Learned estimates of DFT results:

Crystal; Space group; Theory; Unscreened plasma energy of free electrons [eV]
Ga9Mg3Y; #10; ML-DFT (r2SCAN); 5.8
YSc2Co4Si4; C2; ML-DFT (r2SCAN); 2.0
GaTc2Th2; #71; ML-DFT (r2SCAN); 3.9
HgNiLa2; #216; ML-DFT (r2SCAN); 3.6
Pd12Cu2Ga6Sc3Sr6Se; #143; ML-DFT (r2SCAN); 2.9
Sc3Bi2Te; Imm2; ML-r²SCAN+rVV10; 3.0
Mn7Ag8AsPd5Rh7; #6; ML-DFT (r2SCAN); 3.4
WS4Y3; #123; ML-DFT (r2SCAN); 4.0
Pt5Mg4Si; #123; ML-DFT (r2SCAN); 6.2
Ti12V3Si3GePd; #12; ML-DFT (r2SCAN); 1.8
Rh3Ba; #221; ML-DFT (r2SCAN); 4.8
GaMgSb4; #14; ML-DFT (r2SCAN); 3.1
Y4Ga12Sn; Im-3m; ML-DFT (r2SCAN); 4.6
Al2Sb6P6Au; #11; ML-r²SCAN+rVV10; 2.1
Be3Ti7; #186; ML-DFT (r2SCAN); 1.7
Au18Pt3Ga4Ba2; #164; ML-DFT (r2SCAN); 4.4
Ag2InSe3; Cc; ML-DFT (r2SCAN); 2.4
Zr4LaS8; #166; ML-DFT (r2SCAN); 3.2
Ba2TiZn2Ge2Ru2Rh; #44; ML-DFT (r2SCAN); 2.8
Al6PtSr2; #164; ML-DFT (r2SCAN); 4.2
Ga2Ni7; P-31m; ML-DFT (r2SCAN); 4.1
V2RuGa; F-43m; ML-DFT (r2SCAN); 2.6
Ti11NbCa; #12; ML-DFT (r2SCAN); 2.0
CoRhSc2; #63; ML-DFT (r2SCAN); 3.1
Ba3Al2; Cmmm; ML-DFT (r2SCAN); 2.1
Pd2Au5Ti4; P2/m; ML-DFT (r2SCAN); 2.6
Ni3CdB2; C2/m; ML-DFT (r2SCAN); 3.6
Co3Sn4Rh2Se6; Ibam; ML-DFT (r2SCAN); 1.8
Ga3GeSb4Pt8; #7; ML-DFT (r2SCAN); 4.0
In3PdMg4; #123; ML-DFT (r2SCAN); 7.6
Sn3LaSi; #8; ML-DFT (r2SCAN); 4.0
W2MoRhP3; Cmcm; ML-DFT (r2SCAN); 3.0